Formula; Space group; Functional; Remark; Result
Al2O3/Cd3Tl interface; -; ML-r²SCAN; "a learned potential made the glass; this method failed a lab check"; effective work function 3.81 eV
Ca3(BO3)2; P-1; ML-r²SCAN; -; electronic permittivity 2.93